Rough figures, taken from calculations and perturbed at random

Formula  Case  Functional  Energy barrier for three-dimensional migration [eV]
diamond-cubic Si  Ga interstitial migration, +1 charge state  approximate r²SCAN  1.2
zinc-blende GaAs  Mn interstitial migration, +2 charge state, unpaired electrons: 5  approximate HSE06  1.02